Formula & Method & Specific interface energy γ$_i$ [J m-2] \\
\hline
HfRh contact to Ge(111) & ML-r2SCAN & 0.2 \\
Fe$_5$Si$_3$ contact to AlGaN$_2$(000-1) & ML-r2SCAN & 2.4 \\
RhIn on CdZnTe2(001) & ML-r2SCAN & 0.8 \\
YZn contact to GaSb(100) & ML-r2SCAN & -0.9 \\
Hf$_2$Pd contact to H-terminated diamond(111) & ML-r2SCAN & 0.6 \\
Hf$_2$Pd contact to InGaP$_2$(001) & ML-r2SCAN & -0.2 \\
Mo on CdSe(000-1) & ML-r2SCAN & 1.2 \\
MgPd on diamond(001) & ML-r2SCAN & 4.5 \\
Yb3Ge5 on Si(111), with segregated Ir & ML-r2SCAN & 0.0 \\
VB on InAlAs2(110) & ML-r2SCAN & 2.2 \\
BaSi$_6$ contact to Si(100), with B segregation & ML-r2SCAN & 0.4 \\
YRh$_5$ contact to InGaAs$_2$(001) & ML-r2SCAN & -0.7 \\
MoAl$_5$ contact to AlGaSb$_2$(001) & ML-r2SCAN & 1.2 \\
ScGe contact to InP(100) & ML-r2SCAN & -0.3 \\
PtSn$_2$ contact to InAs(110) & ML-r2SCAN & 0.7 \\
Nb$_3$Ga contact to InP(110) & ML-r2SCAN & 0.1 \\
ScSi contact to α-Ga$_2$O$_3$(0001) & ML-r2SCAN & -5.2 \\
CaGe contact to InGaAs$_2$(001) & ML-r2SCAN & -0.4 \\
Hf contact to Ga$_2$AsSb(110) & ML-r2SCAN & -0.5 \\
PdGa contact to Ga$_2$AsSb(001) & ML-r2SCAN & 0.8 \\
IrSn$_2$ contact to Ga$_2$AsSb(001) & ML-r2SCAN & 0.8 \\
Cr$_3$Si contact to Ga$_2$AsSb(001) & ML-r2SCAN & 2.0 \\
Re$_2$P contact to AlGaN$_2$(10-10) & ML-r2SCAN & 2.1 \\
TiNi$_2$Ga contact to Ge(111) & ML-r2SCAN & 0.5 \\
RhGe contact to CdS(0001) & ML-r2SCAN & 1.1 \\
Fe$_3$Ge contact to Si(111) & ML-r2SCAN & 1.8 \\
Ti$_5$Si$_3$ contact to GaN(000-1) & ML-r2SCAN & 0.4 \\
PdPb$_2$ contact to AlSb(110) & ML-r2SCAN & 0.5 \\
V$_3$Sb contact to InAlP$_2$(001) & ML-r2SCAN & 0.4 \\
V$_3$Ge contact to ZnSe(001) & ML-r2SCAN & 0.9 \\
TaIr$_3$ contact to InAlAs$_2$(001) & ML-r2SCAN & 1.3 \\
VNi$_2$Ga contact to AlGaAs$_2$(110) & ML-r2SCAN & 0.8 \\